# Neural-network predictions for materials that may not exist (not simulated directly)

Ag1 Au1 La1 [Pmma] | ML-r²SCAN | resistivity times mean free path along best axis: 11.6 ×10⁻¹⁶ Ω m²
B12 La1 Nb2 Zn2 Zr1 [P$\bar{6}$2m] | ML-r²SCAN | resistivity times mean free path along best axis: 16.3 ×10⁻¹⁶ Ω m²
As1 Co2 N1 Sr1 [Cmcm] | ML-r²SCAN | resistivity times mean free path along best axis: 24.7 ×10⁻¹⁶ Ω m²
ScHfW3C5 [Pmma] | ML-r²SCAN | resistivity times mean free path along best axis: 17.1 ×10⁻¹⁶ Ω m²
Fe1 In1 Si7 Y23 [P1] | ML-r²SCAN | resistivity times mean free path along best axis: 51.7 ×10⁻¹⁶ Ω m²
Ba1 Ir1 P2 Ru1 [I$\bar{4}$m2] | ML-r²SCAN | resistivity times mean free path along best axis: 18.1 ×10⁻¹⁶ Ω m²
Sc13 Zr3 [Amm2] | ML-r²SCAN | resistivity times mean free path along best axis: 22.0 ×10⁻¹⁶ Ω m²
Al1 Ga2 Mg8 [Immm] | ML-r²SCAN | resistivity times mean free path along best axis: 14.0 ×10⁻¹⁶ Ω m²